Crystal & Symmetry & System & Functional & Result \\
\hline
Cu1 In1 Se4 Zn2 & I-42m & 300 K & ML-r2SCAN meta-GGA & κ$_{L}$ 8.5 W/(m·K) \\
Ba2Y3Br3O4F2 & Pm & - & ML-r2SCAN+rVV10 shifted to the HSE06 gap & long-wavelength limit of the optical refractive index n$_{∞}$ 1.85 \\